Estimates, from a fitted model

For each compound: ML-estimated linear thermal expansion coefficient [ppm/°C]; ML-estimated Debye temperature [K]; ML-estimated energy of formation [eV/atom]
Eu2FeF6 is 15.6 305 -3.61
TiC0.88N0.12 is 8.4 919 -1.05
Nb2Ge0.4As0.6C is 8.2 486 -0.70
Ga0.52Fe0.48O2H is 10.0 604 -1.62
Ge2I2O is 21.7 147 -0.67
Ti6Si2Sb is 10.5 440 -0.68
K0.96Rb0.04F is 33.5 321 -2.95
SrCO2 is 17.8 318 -2.27
Ti2AlC0.69N0.31 (#194) is 8.2 709 -0.88
Mn3MoO6 is 11.0 417 -2.04
Cl4PdRb2 (#123) is 43.8 162 -1.65
SiPdS3 is 11.6 226 -0.66
Ti2.97Pt0.03GeC2 is 8.4 712 -0.91
Ba2SC is 14.5 180 -1.24
SeI2 is 42.2 113 0.04
scandium chromate (Sc2Cr3O12) is 10.0 354 -2.33
Ba3OF16 is 27.3 197 -1.85
Co0.3Cu0.7O is 11.2 364 -0.93
Ir0.76Mo0.24 is 6.3 424 -0.30
Na0.98Fe0.24Co0.76O2 (#166) is 11.2 551 -1.64
Ba2Sb3 is 16.5 183 -0.97
Ti0.75V0.25 is 9.0 284 -0.01
Mn3Mo2(GeO4)3 is 6.3 473 -2.02
Ti3AlZrLi is 11.1 393 -0.18
BaHoGaO4 is 9.7 388 -3.17
Si4S7 is 12.7 253 -0.82
DyTa2GaO8 is 7.0 432 -3.14
Fe0.03Co0.97 is 12.3 455 0.00
Hf0.96Zr0.04C is 7.2 568 -1.09
lead(IV) sulfide (PbS2) is 15.9 206 -0.36
La6MoO12 is 9.9 380 -3.45
Sm7I2F12 is 18.5 241 -3.62